formula & space group & case & theory & remark & result \\
\hline
Ta$_4$Cr$_4$SiWO$_{27}$ & P-1 & - & ML-DD-r2SCANH with spin-orbit coupling & - & estimated band gap E$_g$ 4.07 eV \\
amorphous Ta51Mg40Te9 oxide & - & - & ML-r²SCAN & a learned potential made the glass & energy of formation -2.82 eV/atom \\
monolayer WSSe (S side down) on Rh(110) & - & - & ML-r2SCAN+rVV10 & - & unrelaxed separation energy per unit area 1.63 J m-2 \\
FeMnScGe$_2$ & I-4m2 & - & ML-r²SCAN & - & E$_f$ -0.43 eV/atom \\
Sn$_4$NaK$_3$O$_6$ (01-1) & P1 & - & ML-r2SCAN+rVV10 & - & E$_{vac}$ − E$_{VBM}$ 3.41 eV \\
amorphous Nb54Fe46 oxide & - & - & ML-r2SCAN+rVV10 & a learned potential made the glass & Young's modulus 77 GPa \\
SnTmLi & P6$_3$mc & - & ML-r²SCAN & 4f levels left out & estimated band gap E$_g$ 0.00 eV \\
Ag3Al10 & P63/mmc & Al and Ag on each other's sites, charge: 0 & ML-r²SCAN & - & formation energy of a pair of neighbouring anti-site defects 0.34 eV \\